# ML estimates for real and hypothetical materials

[ML-RPBE] (13-1) TiHg3As6P2 surface in C2/m: hydrogen adsorption energy calculated with the RPBE functional = 0.02 eV
[an ML model of the study of adsorption in HSE06+D4 (starting from r2SCAN's structures)] La2Pt8Sn in Amm2, (010) surface: E_ads(S) from HSE06+D4 = -2.47 eV
[ML-BEEF-vdW, on RPBE's structures] Hf6NiSe2 in P-62m, (11-20) surface: Cl adsorption energy (BEEF-vdW) = -2.88 eV
[ML-RPBE] (10-10) Ti2MnFe3Pd surface in P6_3/mmc: nitrogen adsorption energy calculated with the RPBE functional = -2.09 eV
[ML-r2SCAN] (30-1) Ti5Al3Cr5Sn2C5 surface in P2: E_ads(N) from r2SCAN = -1.87 eV
[an ML model of the study of adsorption in HSE06 (starting from r2SCAN's structures)] (100) Ba2SiAs2 surface in P2_1/c: HSE06 adsorption energy of S = -1.39 eV
[ML-BEEF-vdW, on RPBE's structures] (112) SrTa3O4 surface in I4/mcm: CO adsorption energy (BEEF-vdW) = -2.66 eV
[ML-RPBE] (110) Rh2VGe surface in Fm-3m: nitrogen adsorption energy calculated with the RPBE functional = -0.98 eV
[ML-r2SCAN] (112) HfAlCu3Pd2Au7 surface in P-4m2: E_ads(O) from r2SCAN = -0.60 eV
[ML-RPBE] CaInO2Cl in Pna21, (120) surface: hydrogen adsorption energy calculated with the RPBE functional = -0.26 eV
[an ML model of the study of adsorption in HSE06+D4 (starting from r2SCAN's structures)] TiTaB2 in P4/mmm, (110) surface: HSE06-D4 adsorption energy of OH = -1.99 eV
[an ML model of the study of adsorption in HSE06 (starting from r2SCAN+rVV10's structures)] (210) Cu3TiTe4 surface in P-43m: HSE06 adsorption energy of S = -0.33 eV
[an ML model of the study of adsorption in HSE06+D4 (starting from r2SCAN's structures)] NiB2 in P6/mmm, (10-11) surface: HSE06-D4 adsorption energy of CO = -1.27 eV
[ML-RPBE] (100) NiFeHf3N5 surface in C2/m: hydrogen adsorption energy calculated with the RPBE functional = -0.40 eV
[ML-RPBE] (310) Ni2CuSb surface in I4/mmm: hydrogen adsorption energy calculated with the RPBE functional = -0.39 eV
[ML-r2SCAN] La2NiAg2 in I4/mmm, (105) surface: DFT-r2SCAN H2O adsorption energy = -0.81 eV
[ML-RPBE] (001) La2MnGeS6 surface in Pnma: nitrogen adsorption energy calculated with the RPBE functional = 1.32 eV
[ML-r2SCAN] (001) NbMoCrAl2C2 surface in P2_1/m: E_ads(H) from r2SCAN = -0.40 eV
[ML-RPBE] hafnium (Hf) in Imm2, (011) face: adsorption energy of CO calculated with the RPBE functional = -3.14 eV
[an ML model of the study of adsorption in HSE06+D4 (starting from r2SCAN's structures)] (011) Pr2MgPtO6 surface in P2_1/c: E_ads(H) from HSE06+D4 = -0.59 eV
[ML-RPBE] (101) CaLa3S4 surface in Cmmm: nitrogen adsorption energy calculated with the RPBE functional = 0.48 eV
[ML-RPBE] (021) WGeAs surface in C2/m: hydrogen adsorption energy calculated with the RPBE functional = -0.36 eV
[ML-RPBE] (110) Ti9Co2C8 surface in I4/mmm: adsorption energy of OOH calculated with the RPBE functional = 2.53 eV
[ML-RPBE] TlHf5C4 in R-3m, (10-110) surface: adsorption energy of OH calculated with the RPBE functional = -1.80 eV
[ML-r2SCAN] (111) Co3Mn surface in Pm-3m: DFT-r2SCAN H2O adsorption energy = -0.61 eV
[ML-RPBE] (112) Ti5TaSn2 surface in P-4m2: oxygen adsorption energy calculated with the RPBE functional = -3.08 eV
[ML-r2SCAN] (001) LaZn4Ge3 surface in P4/mmm: DFT-r2SCAN CO adsorption energy = -0.67 eV
[an ML model of the study of adsorption in HSE06 (starting from r2SCAN's structures)] (001) KAu3Sn3 surface in Pmmn: HSE06 adsorption energy of H = -0.05 eV
[ML-RPBE] lanthanum hexaboride (LaB6) in Pm-3m, (111) face: oxygen adsorption energy calculated with the RPBE functional = -0.98 eV
[ML-RPBE] (102) SrPbTi2O6 surface in Pnna: carbon adsorption energy calculated with the RPBE functional = 4.52 eV
[ML-RPBE] (211) Ba3Ni4Nb4 surface in I-43m: hydrogen adsorption energy calculated with the RPBE functional = -0.74 eV
[an ML model of the study of adsorption in HSE06+D4 (starting from r2SCAN's structures)] (100) Th5W3O19 surface in P-1: HSE06-D4 adsorption energy of H2O = -1.02 eV